orthorhombic Ba3SnS5 (Pnma, #62), W substitutional on Sn by ML-r²SCAN+rVV10, against HSE06's band edges → trap depth of the deepest defect level, relative to the nearest band edge 1.25 eV